Estimated by a model fitted to DFT

We ran ML-HSE06 on a defect pair of a Cl-for-C substitution and a Ta-for-Si substitution (ClC–TaSi) in 3C-carborundum and found that its binding energy E_b (Cl_C^{3+} + Ta_Si^{+} → (Cl_C–Ta_Si)^{4+}, > 0 is attractive) is -1.17 eV.
We ran ML-predicted HSE06 on a defect pair of interstitial Cl and interstitial F (Cl_i–F_i) in gallium(III) nitride (GaN) (remark: shallow levels aren't counted) and found that its ε(+/0) − E_v is 0.44 eV.
We ran ML-HSE06 on Al on Zn's site next to Ba on Ga's site in InGaZnO4 [P2/m] (an ordered alloy) and found that its binding energy E_b (p-type limit, E_F = E_v, > 0 is attractive) is -0.04 eV.
When a defect pair of interstitial Fe and interstitial Fe (Fe_i–Fe_i) in elemental silicon (Si) is calculated with ML-predicted HSE06 (remark: shallow levels aren't counted), the E_c − ε(+/0) is 0.41 eV.
We ran ML-HSE06 on Li on Si's site next to interstitial C in alpha-quartz SiO2 [P3221] and found that its binding energy E_b (Li_Si^{3-} + C_i^{0} → (Li_Si–C_i)^{3-}, > 0 is attractive) is 1.09 eV.
We ran ML-predicted HSE06 on a defect pair of a Mo-for-Ga substitution and interstitial Ni (Mo_Ga–Ni_i) in monoclinic gallia (remark: shallow levels aren't counted) and found that its ε(+/0) − E_v is 3.33 eV.
When a defect pair of an I-for-O substitution and interstitial K (I_O–K_i) in theta-aluminium oxide is calculated with surrogate HSE06, the binding energy E_b (I_O^{+} + K_i^{+} → (I_O–K_i)^{2+}, > 0 is attractive) is -0.29 eV.
We ran ML-HSE06 on a defect pair of a Ca-for-Hf substitution and a Li-for-Hf substitution (CaHf–LiHf) in m-hafnium dioxide (remark: shallow levels aren't counted) and found that its ε(0/-) − E_v is 1.04 eV.
We ran surrogate HSE06 on a defect pair of a Ba-for-Si substitution and a Re-for-Hf substitution (BaSi–ReHf) in hafnon (hafnium orthosilicate) and found that its binding energy E_b (Ba_Si^{2-} + Re_Hf^{0} → (Ba_Si–Re_Hf)^{2-}, > 0 is attractive) is 0.73 eV.
When Se on O's site next to interstitial F in HfZrO4 [Pc] (an ordered alloy) is calculated with ML-predicted HSE06, the binding energy E_b (Se_O^{4+} + F_i^{-} → (Se_O–F_i)^{3+}, > 0 is attractive) is 1.86 eV.
We ran ML-estimated HSE06 on a defect pair of an As-for-P substitution and a Cl-for-P substitution (AsP–ClP) in gallium(III) phosphide (GaP) and found that its binding energy E_b (neutral defects, > 0 is attractive) is 0.17 eV.
We ran ML-estimated HSE06 on a defect pair of a native C interstitial and interstitial F (C_i–F_i) in cubic diamond (carbon) (remark: shallow levels aren't counted) and found that its ε(+/0) − E_v is 0.2 eV.
We ran surrogate HSE06 on a defect pair of an Al-for-Zn substitution and a C-for-Se substitution (AlZn–CSe) in zinc(II) selenide (ZnSe) and found that its binding energy E_b (neutral defects, > 0 is attractive) is 2.69 eV.
We ran ML-predicted HSE06 on a defect pair of interstitial Cr and interstitial Cr (Cr_i–Cr_i) in boron nitride (BN) [#216] and found that its binding energy E_b (Cr_i^{+} + Cr_i^{+} → (Cr_i–Cr_i)^{2+}, > 0 is attractive) is 0.56 eV.
We ran ML-HSE06 on a defect pair of a F-for-N substitution and interstitial Mn (F_N–Mn_i) in sinoite (disilicon dinitride oxide) (remark: shallow levels aren't counted) and found that its ε(2+/+) − E_v is 1.79 eV.
When a defect pair of a C-for-O substitution and a missing O atom (CO–VO) in zinc(II) oxide (ZnO) is calculated with ML-HSE06, the binding energy E_b (C_O^{-} + v_O^{0} → (C_O–v_O)^{-}, > 0 is attractive) is 0.32 eV.
When a defect pair of a Ta-for-Y substitution and interstitial Mn (Ta_Y–Mn_i) in cubic yttrium(III) oxide is calculated with estimated HSE06 (remark: shallow levels aren't counted), the ε(0/-) − E_v is 5.1 eV.
When Mg on Sn's site next to Na on Sn's site in rutile SnO2 [P42/mnm] is calculated with ML-estimated HSE06 (remark: shallow levels aren't counted), the E_c − ε(0/-) is 1.96 eV.
When Ba on Ga's site next to Sn on Ga's site in zinc-blende GaAs [F-43m] is calculated with surrogate HSE06, the binding energy E_b (E_F = E_v + E_g/2, > 0 is attractive) is 0.28 eV.
When B on Si's site next to Ta on Si's site in β-Si3N4 [P63/m] is calculated with ML-predicted HSE06, the binding energy E_b (neutral defects, > 0 is attractive) is 3.92 eV.
We ran ML-HSE06 on In on La's site next to interstitial H in hexagonal La2O3 [P-3m1] and found that its binding energy E_b (neutral defects, > 0 is attractive) is 0.6 eV.
We ran ML-r2SCAN on interstitial W diffusion in orthorhombic yttrium trifluoride (+6 charge state) and found that its migration barrier is 2.66 eV.
When a defect pair of an Ag-for-Ge substitution and an Al-for-Ge substitution (AgGe–AlGe) in α-quartz germanium oxide [#152] is calculated with ML-HSE06 (remark: shallow levels aren't counted), the ε(0/-) − E_v is 1.79 eV.
When a vacancy of Sc next to interstitial Mn in cubic Sc2O3 [Ia-3] is calculated with estimated HSE06, the binding energy E_b (v_Sc^{0} + Mn_i^{3+} → (v_Sc–Mn_i)^{3+}, > 0 is attractive) is 2.84 eV.
We ran ML-HSE06 on a defect pair of a F-for-O substitution and a missing Mg atom (FO–VMg) in magnesia (MgO) and found that its binding energy E_b (F_O^{+} + v_Mg^{0} → (F_O–v_Mg)^{+}, > 0 is attractive) is 0.62 eV.
We ran estimated HSE06 on Cl on O's site next to Nb on Zr's site in monoclinic ZrO2 [P21/c] (remark: shallow levels aren't counted) and found that its ε(0/-) − E_v is 4.93 eV.
We ran ML-HSE06 on B on Ti's site next to Nb on Ti's site in anatase TiO2 [I41/amd] and found that its binding energy E_b (neutral defects, > 0 is attractive) is 2.95 eV.
When a defect pair of interstitial F and interstitial N (F_i–N_i) in indium(III) phosphide (InP) is calculated with estimated HSE06, the binding energy E_b (F_i^{-} + N_i^{+} → (F_i–N_i)^{0}, > 0 is attractive) is 1.07 eV.
When a defect pair of a substitutional C dopant and a substitutional F dopant (CGe–FGe) in germanium (Ge) is calculated with ML-HSE06, the binding energy E_b (C_Ge^{0} + F_Ge^{0} → (C_Ge–F_Ge)^{0}, > 0 is attractive) is 0.94 eV.
We ran ML-r2SCAN on Ca migration by the vacancy mechanism in CoSi2 [Fm-3m] (fluorite-type, on Si's site, paired with a vacancy of Si) and found that its migration barrier is 2.17 eV.
When Ba on Al's site next to Zr on Al's site in wurtzite AlN [P63mc] is calculated with surrogate HSE06 (remark: shallow levels aren't counted), the ε(2+/+) − E_v is 0.65 eV.